Values estimated by a neural network for possibly hypothetical materials

At the ML-r2SCAN level, TiZnGa2 (Pmma) shows a plasma energy of 4.51 eV.
According to ML-r2SCAN, the Y-Cu-Rh compound YCuRh (C2/m) has a plasma energy of 3.69 eV.
According to ML-r2SCAN, TiMoSb4 (titanium molybdenum antimonide) (Cm) has a plasma energy of 0.75 eV.
At the ML-r2SCAN level, Al4Ge3 (Amm2) shows a plasma energy of 3.79 eV.
According to ML-r2SCAN, the Na-Ca-Ga-Ni compound Na2CaGa2Ni (P-4m2) has a plasma energy of 4.12 eV.
At the ML-r2SCAN level, the Ti-Ru-Ir compound Ti5Ru4Ir (P4/mmm) shows a plasma energy of 3.84 eV.
At the ML-r2SCAN level, Sr3Rh4P4 (strontium rhodium phosphide) (I4/mmm) shows a plasma energy of 3.29 eV.
At the ML-r2SCAN level, the Ni-Rh-Ir compound NiRh2Ir9 (P4/mmm) shows a plasma energy of 6.29 eV.